Approximate values from a learned model for known or invented materials (not first-principles results)

ML-DFT (r2SCAN) run on Sn4PdIr [P4/mmm] finished: ΔE_f = -0.33 eV per atom
ML-DFT (r2SCAN) run on FeBa2H7 [C2/c], at T = 300 K finished: k_L (no isotope scattering) = 4.3 W/m·K
ML-r²SCAN+rVV10 run on amorphous Hf53Co47 oxide (remark: a learned potential made the glass) finished: energy of formation ΔE_f = -2.94 eV per atom
ML-r²SCAN+rVV10 with HSE06 band edges run on TiSe2/single-layer WSe2 (remark: this method failed a lab check) finished: n-type Schottky barrier = 1.80 eV